Calculated results with some random noise added

rock-salt MgO, Ga on Mg's site next to N on O's site by approximate HSE06 => binding energy of the +2 complex -0.71 eV
β-Ga2O3, first-neighbour pair formed by one Mg atom in place of a host Ga atom and a vacant O site by approximate HSE06 => transition level above valence band (+1/-1) 2.98 eV
wurtzite GaN (P63mc), C_Ga-Ge_Ga complex by approximate HSE06 (remark: at or just beyond a band edge in HSE06) => transition level below conduction band (+1/0) 0.05 eV
A-type La2O3, Al at a site normally held by La immediately neighbouring one Zr atom in place of a host La atom by approximate HSE06 => complex binding energy, Al_La(0) + Zr_La(-1) → Al_La–Zr_La(-1) 0.63 eV
hafnon (HfSiO4), 1NN complex of an extra H atom between lattice sites with the Hf vacancy by approximate HSE06 (remark: v_Hf–H_i(-5) may not be converged) => -3/-5 charge-state transition energy above the VBM 6.95 eV
α-Al2O3, Ni atom at an interstitial site with charge +2, unpaired electrons: 2 by approximate r2SCAN (remark: By the program's test, r2SCAN's top is a crossing of two electronic states, and not a smooth saddle) => long-range migration barrier (in all three dimensions) 4.12 eV
diamond cubic Si, S on Si's site next to interstitial Ni by approximate HSE06 (remark: S_Si–Ni_i(-1) has rearranged away from the named sites) => 0/-1 charge-state transition energy above the VBM 1.1 eV
wurtzite AlN (P63mc), vacancy of Al next to a vacancy of N by approximate HSE06 (remark: at or just beyond a band edge in HSE06) => transition level above valence band (-2/-3) 5.83 eV
monoclinic HfO2, S_O-Cu_i complex by approximate HSE06 (remark: S_O–Cu_i(+7) may not be converged; S_O–Cu_i(+6) may not be converged; the host may rearrange around S_O–Cu_i(+7); a level of S_O–Cu_i may be missing) => transition level below conduction band (+7/+6) 5.13 eV
ZnTe (F-43m), Pt interstitial, q = 0, zinc-blende by approximate r2SCAN => migration barrier (in all three dimensions) 0.84 eV
CaF2 (Fm-3m), Si interstitial in charge state 0, fluorite-type by approximate r2SCAN => migration barrier (in all three dimensions) 0.18 eV
monoclinic ZrO2, La on Zr's site next to Nb on Zr's site by approximate HSE06 => binding energy of the pair in charge state -2 -0.21 eV
zinc-blende GaSb (F-43m), complex of Zn substituting for Ga and a missing Ga atom by approximate HSE06 => -2/-3 level, VBM-referenced 0.69 eV
alpha-quartz SiO2 (P3221), substitutional S on the O site with one S atom in place of a host O atom as its nearest neighbour by approximate HSE06 => charge-conserving binding energy for S_O(0) + S_O(+1) → S_O–S_O(+1) 0.4 eV
4H-SiC (P63mc), Al_Si-V_C complex by approximate HSE06 => binding energy with pair and constituents neutral 2.96 eV
zinc-blende InP, substitutional Cd on the In site in the first coordination shell of a single C atom replacing P by approximate HSE06 (remark: C_P–Cd_In can rearrange into a lower defect) => binding energy (positive if they attract) (between neutral defects) 0.51 eV